Values estimated by a neural network for possibly hypothetical materials (not calculations).

- HgSnTl2B4Te4S6 in P-1, No. 2: ML-r2SCAN effective hole mass 1.2 m_e
- Sn4GaAu5 in P1, No. 1: ML-r2SCAN modulus of rigidity 18 GPa
- V2MnCoO7 in C2, No. 5: ML-r²SCAN+U (remark: without LO-TO splitting) top zone-centre optical mode 894 cm^-1
- GaCu2Hf6 in Immm, No. 71: ML-r2SCAN predicted band gap 0.0 eV
- MoCuBa2O6 (111) surface in Fm-3m, No. 225: an ML model of the study of adsorption in HSE06 (starting from r²SCAN's structures) E_ads of H2O (HSE06) -0.7 eV
- a-Ti0.48La0.46Ge0.06O1.77: ML-r²SCAN+rVV10 (remark: a learned potential made the glass) Young modulus 94 GPa
- Al host with Pt solute at T = 550 K: ML-r2SCAN free energy of grain boundary segregation -0.6 eV
- CeTmAu2 in Fm-3m: ML-r2SCAN modulus of rigidity 25 GPa
- Mo3Al2O12 in R-3, No. 148: ML-HSE06 predicted band gap 5.3 eV
- iridium (111)–lanthanum aluminate (11−20) interface: ML-r²SCAN+rVV10 with HSE06 band edges n-type Schottky barrier 2.1 eV
- BaAgP3O9 in P212121: ML-r2SCAN bulk modulus B 48 GPa
- W2PtNi4Al2Ba3 in Cmce, No. 64: ML-r2SCAN predicted band gap 0.0 eV